Please note that all values here are machine-learned estimates of the indicated method's results, not actual calculations or measurements. Some random noise has been added.

[estimated r2SCAN] The work of separation (relaxed separated slabs minus the joined interface, per unit area, with the impurity on its preferred side) for Ti2N(101) (anti-rutile structure) covered first with an amount of S equivalent to 0.40 ML and then with Ag(111) (remark: not checked against measurements) is 0.8 J/m2.
With exchange and correlation described by estimated r2SCAN, the work of separation (relaxed separated slabs minus the joined interface, per unit area, with the impurity on its preferred side) for Cu(111) deposited over S at a dose of 1.0e15 cm^-2 on paratellurite-type TeO2(101) (remark: not checked against measurements) is 0.2 J/m2.
Estimated r2SCAN predicts the bulk-to-interface transfer energy (dopant energy at the best interface site minus that in the semiconductor) for the HfIr3/Si(111) interface with an extra Ni atom between lattice sites (remark: an idealized interface) to be -1.5 eV.
With estimated HSE06, the defect-pair binding energy for the O interstitial next to the Se-on-Ge substitution in SiGe, ordered as zinc blende (the real alloy is random) (remark: all defects neutral) is 1.22 eV.
Next is Zn at an interstitial site next to one C atom in place of a host Se atom in bulk 2H-WSe2 (remark: all defects neutral), where estimated HSE06 puts the defect-defect binding energy at 2.15 eV.
Property: association energy (energy released on pairing, with all species neutral); system: a pair of adjacent defects in anatase TiO2 comprising one P atom in place of a host Ti atom and one Pd atom in an interstitial position; estimated HSE06 value: 1.0 eV.
Question: For the nearest-neighbour pair of an extra Zn atom between lattice sites and Hf occupying one C site in diamond, what is the pair binding strength (energy by which the neutral pair lies below its separate neutral constituents) in estimated HSE06? Answer: about 3.7 eV.
Estimated r2SCAN | the Al-on-Si substitution in the interfacial region of Hf2Si/SiGe(001) (remark: an idealized interface) | interface segregation energy | -0.74 eV
Estimated HSE06 puts the binding energy (neutral pair relative to its separate neutral parts, positive if bound) for Co substituting for W and the Sb_Se substitutional defect on neighbouring sites in bulk 2H-WSe2 at about 1.46 eV.
Estimated r2SCAN best-site segregation energy (interface minus semiconductor interior) for VGe2 on Si(110) with S substituting for Si at the interface (remark: an idealized interface): -3.0 eV.
Note on an interstitial Cl atom as a nearest neighbour of one Te atom in place of a host Si atom in Si (Fd-3m) (remark: all defects neutral): defect-pair binding energy with estimated HSE06 is about 0.3 eV.
Estimated r2SCAN+rVV10 predicts the impurity-modified work of separation for TiO2(110) (rutile structure) coated with Zn(0001), with an amount of Si equivalent to 1/4 ML at the boundary (remark: this method failed a lab check: a work of adhesion's change between two substrates) to be about 0.92 J/m².
What does estimated HSE06 give for the neutral-pair binding energy (positive when the pair is more stable than its separate neutral parts) of the Si-on-Ge substitution with the O_Ge substitutional defect as its nearest neighbour in Ge (Fd-3m)? about 0.65 eV.
In the estimated r2SCAN+rVV10 description of Ir(001) on rock salt-type TiN(001) with 1/3 ML of Ti between them (remark: this method has passed no lab check, and failed one on pairs that react), the work of separation after relaxation is 2.86 J/m².
[estimated r2SCAN+rVV10] The work of separation (relaxed, with the impurity staying on whichever surface gives the lower energy) for RuAl(110) on ζ-Fe2N-type Mo2C(111) with an amount of C equivalent to 0.21 ML between them (remark: this method has passed no lab check, and failed one on pairs that react) is 3.84 J/m².
